# Surrogate-model predictions (not calculations)

## LaScSe3 in Pnma
ML-r2SCAN results
remark: without LO-TO splitting
maximum zone-center phonon frequency (no LO-TO splitting): 275 cm-1

## BrRuF6 in P-31c, #163
ML-r2SCAN results
remark: without LO-TO splitting
maximum zone-center phonon frequency (no LO-TO splitting): 669 cm-1

## RuSrO4 in P21/c, #14
ML-r2SCAN results
remark: without LO-TO splitting
maximum zone-center phonon frequency (no LO-TO splitting): 855 cm-1

## CrAlCd2O5 in Ima2, #46
ML-r2SCAN+U results
remark: without LO-TO splitting
maximum zone-center phonon frequency (no LO-TO splitting): 808 cm-1

## AgH12O4F8 in P1, #1
ML-r2SCAN results
remark: without LO-TO splitting
maximum zone-center phonon frequency (no LO-TO splitting): 3700 cm-1

## Al2Mg3O6 in I4/mmm, #139
ML-PBE0 results
remark: without LO-TO splitting
maximum zone-center phonon frequency (no LO-TO splitting): 832 cm-1

## Na2Hf2O5 in Pbcn
ML-r2SCAN results
remark: without LO-TO splitting
maximum zone-center phonon frequency (no LO-TO splitting): 806 cm-1

## Mn3K2Se2S2 in C2/c, #15
ML-r2SCAN+rVV10 results
remark: without LO-TO splitting
maximum zone-center phonon frequency (no LO-TO splitting): 326 cm-1

## RhScGe2 in Pnma, #62
ML-r2SCAN results
remark: without LO-TO splitting
maximum zone-center phonon frequency (no LO-TO splitting): 287 cm-1

## Ni7CuLiO14H5 in R3m, #160
ML-r2SCAN results
remark: without LO-TO splitting
maximum zone-center phonon frequency (no LO-TO splitting): 2760 cm-1

## TaNiBiO6 in P1, #1
ML-r2SCAN+U results
remark: without LO-TO splitting
maximum zone-center phonon frequency (no LO-TO splitting): 779 cm-1

## Cd2GeSiP4 in I-4
ML-r2SCAN results
remark: without LO-TO splitting
maximum zone-center phonon frequency (no LO-TO splitting): 457 cm-1

## Ni3W2O11Te in P21, #4
ML-r2SCAN+U results
remark: without LO-TO splitting
maximum zone-center phonon frequency (no LO-TO splitting): 954 cm-1

## CeOCl in P4/nmm
ML-r2SCAN+U results
remark: without LO-TO splitting
maximum zone-center phonon frequency (no LO-TO splitting): 473 cm-1

## Li7GaNb2O10 in P-1
ML-r2SCAN results
remark: without LO-TO splitting
maximum zone-center phonon frequency (no LO-TO splitting): 803 cm-1

## GaInO3 in Pnma, #62
ML-r2SCAN+U results
remark: without LO-TO splitting
maximum zone-center phonon frequency (no LO-TO splitting): 683 cm-1

## BaCaCr15GaGe4 in Pmmn
ML-r2SCAN results
remark: without LO-TO splitting
maximum zone-center phonon frequency (no LO-TO splitting): 316 cm-1

## Cs2NaAs in P63/mmc
ML-r2SCAN+rVV10 results
remark: without LO-TO splitting
maximum zone-center phonon frequency (no LO-TO splitting): 166 cm-1

## Sr2Ba2SbO in I4/mmm, #139
ML-r2SCAN+rVV10 results
remark: without LO-TO splitting
maximum zone-center phonon frequency (no LO-TO splitting): 254 cm-1

## Co6TaO8 in Fm-3m
ML-r2SCAN results
remark: without LO-TO splitting
maximum zone-center phonon frequency (no LO-TO splitting): 693 cm-1

## H28Ru2C29O10 in Pnma, #62
ML-r2SCAN+rVV10 results
remark: without LO-TO splitting
maximum zone-center phonon frequency (no LO-TO splitting): 3327 cm-1

## Y3Ag3TiS8 in R-3m
ML-r2SCANh results
remark: without LO-TO splitting
maximum zone-center phonon frequency (no LO-TO splitting): 317 cm-1

## Sr6TePb3Se2 in R-3m
ML-r2SCAN results
remark: without LO-TO splitting
maximum zone-center phonon frequency (no LO-TO splitting): 159 cm-1

## Zn18Be9PoS26 in R-3, #148
ML-r2SCAN results
remark: without LO-TO splitting
maximum zone-center phonon frequency (no LO-TO splitting): 596 cm-1

## Cr2Li in Cmcm, #63
ML-r2SCAN results
remark: without LO-TO splitting
maximum zone-center phonon frequency (no LO-TO splitting): 381 cm-1

## ThNd2S5 in Pnma, #62
ML-r2SCAN+rVV10 results
remark: without LO-TO splitting
maximum zone-center phonon frequency (no LO-TO splitting): 339 cm-1

## TaAg3Se3S in R3m, #160
ML-r2SCAN+rVV10 results
remark: without LO-TO splitting
maximum zone-center phonon frequency (no LO-TO splitting): 362 cm-1

## Ca3Ni4 in Imma
ML-r2SCAN results
remark: without LO-TO splitting
maximum zone-center phonon frequency (no LO-TO splitting): 267 cm-1

## RuGdO4 in C2/c, #15
ML-r2SCAN results
remark: without LO-TO splitting
maximum zone-center phonon frequency (no LO-TO splitting): 742 cm-1

## MnZn4Se4S in Imm2, #44
ML-r2SCAN results
remark: without LO-TO splitting
maximum zone-center phonon frequency (no LO-TO splitting): 299 cm-1

## AlY2Br6Cl3 in Pbcn, #60
ML-r2SCAN results
remark: without LO-TO splitting
maximum zone-center phonon frequency (no LO-TO splitting): 456 cm-1

## NbSr5P5 in Pbcm, #57
ML-r2SCAN results
remark: without LO-TO splitting
maximum zone-center phonon frequency (no LO-TO splitting): 399 cm-1